AgZr₂(VO₄)₃ (101̄4) surface [R3̄c] by ML-r2SCAN meta-GGA → surface energy γ 0.72 J m⁻²
a-Ti₀.₈Si₀.₂O₁.₂/gallium nitride by ML-r2SCAN with hybrid band edges (remark: a learned potential made the glass; this method failed a lab check) → ΔE_c (insulator minus the semiconductor) 1.01 eV
lithium cyanamide (Li₂CN₂) [I4/mmm], S atom occupying a N lattice site by ML-r2SCAN with HSE06 band edges (remark: further charges may be stable) → (0/-) charge transition level above the VBM 3.23 eV
silver (001)/yttrium monosilicide (010) (CrB structure) by ML-r2SCAN+rVV10 (remark: this method failed a lab check) → W_sep 1.82 J m⁻²
Ba2Al2Te5 [Aea2], (111) surface by an ML model of the study of adsorption in HSE06 (starting from r2SCAN's structures) → O adsorption energy (HSE06) 0.24 eV
SrGaH₃ [C2/c] by ML-r2SCAN meta-GGA → clamped-ion permittivity ε_∞ computed with the r2SCAN functional 5.18
a-SiO₂/SbTa interface by ML-r2SCAN meta-GGA (remark: a learned potential made the glass) → work of separation W_sep without relaxation 0.08 J m⁻²
KTh₂(AsO₄)₃ (001) surface [C2/c] by ML-r2SCAN+rVV10 → surface energy γ 0.82 J m⁻²
Li2HgW2O8 [P-1] by ML-r2SCAN meta-GGA → ΔH_f -2.07 eV/atom
Ca₂Pd₂Bi₃ (112̄2) surface [P6₃/mmc] by ML-r2SCAN+rVV10 → surface energy γ 0.72 J m⁻²
Ba₃Cd₂Fe₂P₂O₅ [P3̄m1] by ML-r2SCAN meta-GGA → ΔH_f -1.81 eV/atom
Ba₅Ir₂O₁₀ [C222₁] by ML-HSE06 hybrid DFT → high-frequency dielectric constant 5.26
SrMg₂S₃ [P4/mbm] by ML-r2SCAN meta-GGA (remark: without LO-TO splitting) → highest-frequency Γ mode without LO–TO splitting 392 cm^-1
Y₃Se₂S₂ [C2/m] by ML-DFT (PBEsol) → electron-phonon resistivity at 300 K 33.4 uOhm cm
K₆Co₂O₇ (001) surface [P2₁/c], from the bulk band edges by ML-HSE06 hybrid DFT → VBM depth below vacuum 4.55 eV
non-crystalline Si₀.₇₇B₀.₂₃O₁.₈₉ by ML-r2SCAN+rVV10 (remark: a learned potential made the glass) → Young modulus 52.0 GPa
Co4Ga3Ge3 [P3m1], (10-11) surface by ML-r2SCAN meta-GGA → electron work function 4.57 eV
non-crystalline tantalum titanium oxynitride (Ti/(Ta+Ti) = 0.04, N/(N+O) = 0.12) by ML-r2SCAN meta-GGA (remark: a learned potential made the glass) → estimated band gap including tail states 2.90 eV
amorphous Nb54Hf32Sr14 oxide by ML-r2SCAN+rVV10 (remark: a learned potential made the glass) → energy of formation -3.20 eV/atom
Ba₃Zn₂Ge₃ [Cmcm] by ML-r2SCAN meta-GGA → ΔH_f -0.55 eV/atom
BaZr₀.₂₅Hf₀.₇₅O₃/lead hafnate heterostructure grown on SrZr₀.₅Sn₀.₅O₃(001) by an ML model of a dielectric-dependent hybrid + spin-orbit coupling (remark: this method failed a lab check) → barrier height for holes going from the first layer to the second layer -1.14 eV
non-crystalline Ta₀.₆₉Hf₀.₃₁O₂.₃₄ by ML-r2SCAN+rVV10 (remark: a learned potential made the glass) → energy of formation -3.23 eV/atom
C16H21NOTi [P-1] by ML-r2SCAN+rVV10 → hole eff. mass 11.2 mₑ
titanium trialuminide (101) deposited on Ca₃SnO (100) by ML-r2SCAN+rVV10 (remark: this method failed a lab check) → W_sep 1.58 J m⁻²
RbTl(HF2)2 [I422] by ML-r2SCAN meta-GGA → effective mass of electrons 0.94 mₑ
HfOs/SiGe (110) interface by ML-r2SCAN with HSE06 band edges (remark: this method failed a lab check) → Φ_Bn 0.52 eV
U₂Ge₃Si₃ (001) surface [Pmmm] by ML-DFT (PBEsol) → surface energy γ 1.43 J m⁻²
non-crystalline Te₀.₄₄S₀.₃₃P₀.₂₃ by ML-r2SCAN with HSE06's shift (remark: a learned potential made the glass; this method failed a lab check) → estimated Tauc band gap 0.89 eV
lead/Ga₂AsSb (110) interface by ML-r2SCAN meta-GGA → interfacial energy γ 0.46 J m⁻²
Ti₅Te₄ (100) deposited on strontium fluoride (111) by ML-r2SCAN+rVV10 (remark: this method failed a lab check) → W_sep 0.28 J m⁻²
GaSnTe (011̄2) surface [R3̄m] by ML-r2SCAN+rVV10 → surface energy γ 0.55 J m⁻²
calcium metaphosphate (CaP₂O₆) [Cc], N atom occupying an O lattice site by ML-r2SCAN with HSE06 band edges (remark: further charges may be stable) → (0/-) charge transition level above the VBM 2.54 eV